Estimates, from a fitted model

# ML-estimated fundamental band gap [eV]; ML-estimated microhardness [GPa]; ML-estimated atomic volume [Å³/atom]; ML-estimated enthalpy of formation from the elements [eV/atom]; ML-estimated static dielectric constant
tetragonal BrErO [P4/nmm, no. 129]: 5.6 2.69 19.9 -3.28 12
WNa₃O₃Cl₃: 4.3 1.31 19.0 -2.06 5.7
Sr₀.₉₂Ba₀.₀₈Cu₂O₂: 3.3 3.31 15.0 -1.58 13
HgLiKSe₂: 1.6 0.89 26 -0.96 14
Cu₂CdGe₀.₇₇Sn₀.₂₃Se₄: 1.2 2.36 23 -0.41 13
hexagonal In₀.₃₁Al₀.₆₉N [P6₃mc, no. 186]: 3.6 12.9 11.8 -1.11 10
LiIn₂Ag₀.₆Cu₀.₄Se₄: 1.4 1.78 26 -0.72 10
Os₂Ba₂O₇: 0.20 6.7 14.1 -2.01 29
MnMgTm₂O₆: 2.5 11.6 10.8 -3.24 17
Ge1.98Si0.02: 0.72 6.8 23 -0.03 17
Bi4S3.88O0.12ICl3: 1.7 0.87 26 -0.64 46
Cd₄Sc₅RbSe₁₂: 1.6 2.27 26 -1.44 15
monoclinic WTa₁₂O₃₃ [C2, no. 5]: 3.9 8.5 13.3 -2.96 48
MoNi₂CaO₆: 1.9 7.0 11.0 -2.05 14
rhombohedral LiTb₀.₁Gd₀.₉Se₂ [R3̄m, no. 166]: 2.6 1.86 24 -1.87 18
Rb₂ZnSe₂H₄O₂: 3.6 1.22 18.6 -1.10 6.6